Calculated results with some random noise added

monoclinic ZrO2, first-neighbour pair formed by a single Ga atom replacing Zr and Sr occupying one Zr site
functional: approximate HSE06
stabilization energy of the pair in Ga_Zr(-1) + Sr_Zr(-2) → Ga_Zr–Sr_Zr(-3): -0.06 eV